Estimated by a model fitted to DFT

Compound; System; Functional; Result
c-Si; Au on Si's site next to Li on Si's site; ML-estimated HSE06; association energy for Au_Si(0) + Li_Si(0) → Au_Si–Li_Si(0) 2.37 eV
ferroelectric orthorhombic HfO2; Cu_i-Mn_i complex; ML-HSE06; pair binding energy (Cu_i(+2) + Mn_i(+2) → Cu_i–Mn_i(+4)) -0.27 eV